{"compound": "a-Ge12As17Se39Te32", "method": "ML-r²SCAN+D3", "remark": "a learned potential made the glass", "ΔEf [eV atom⁻¹]": -0.01}